# ML estimates for possibly hypothetical materials

| crystal | symmetry | functional | remark | highest Γ-point phonon frequency [1/cm] |
|---|---|---|---|---|
| monoclinic Pr2MgFeO6 | C2/m | ML-r2SCAN meta-GGA | without LO-TO splitting | 686 |
| tetragonal NPd2Si2 | I4/mmm | ML-r2SCAN meta-GGA | without LO-TO splitting | 846 |
| cubic Be3ZnO4 | Pm-3m | ML-r²SCAN+U | without LO-TO splitting | 714 |
| NiGe4 | Ccce | ML-r2SCAN meta-GGA | without LO-TO splitting | 255 |
| Sr5MgS6 | C2/m | ML-r²SCAN+rVV10 | without LO-TO splitting | 274 |
| Ba4Ti5Si4O22 | C2/m | ML-r2SCAN meta-GGA | without LO-TO splitting | 1091 |
| orthorhombic Cs10Sn5As6P4 | Ibam | ML-r²SCAN+rVV10 | without LO-TO splitting | 345 |
| tetragonal CdZnGe2P4 | I-4 | ML-r²SCAN+rVV10 | without LO-TO splitting | 394 |
| YbAu4 | C2/m | ML-r2SCAN meta-GGA | without LO-TO splitting | 152 |
| triclinic Na3FeF8 | P1 | ML-PBEsol+U | without LO-TO splitting | 639 |
| triclinic Na7NbO6 | P1 | ML-HSE06 hybrid DFT | without LO-TO splitting | 708 |
| tetragonal CaRe2O8 | P-42m | ML-r2SCAN meta-GGA | without LO-TO splitting | 1031 |
| monoclinic CaLuCd3SiIO11 | C2/c | ML-r2SCAN meta-GGA | without LO-TO splitting | 874 |
| Li3Sc2(PO4)3 | P-1 | ML-r2SCAN meta-GGA | without LO-TO splitting | 1162 |
| triclinic In(ZrO3)F | P-1 | ML-r2SCAN meta-GGA | without LO-TO splitting | 757 |
| CaAl2O4 | P21/c | ML-r²SCAN+U | without LO-TO splitting | 916 |
| rhombohedral BaCo2V2O8 | R-3 | ML-r²SCAN+U | without LO-TO splitting | 915 |
| monoclinic C10H12BrNO3S | P21 | ML-r²SCAN+rVV10 | without LO-TO splitting | 3197 |
| cubic BeCo2S4 | Fd-3m | ML-r2SCAN meta-GGA | without LO-TO splitting | 543 |
| orthorhombic KHSiO3 | Cmce | ML-r²SCANh | without LO-TO splitting | 2640 |
| orthorhombic Bi2CoSbO7 | Imma | ML-r²SCAN+U | without LO-TO splitting | 732 |
| triclinic Zn2CrSnIr2F19 | P-1 | ML-r²SCAN+U | without LO-TO splitting | 671 |
| rhombohedral ScInSeS | R3m | ML-r2SCAN meta-GGA | without LO-TO splitting | 299 |
| stannite-type Ag2ZnSnS4 | - | ML-r²SCAN+rVV10 | without LO-TO splitting | 350 |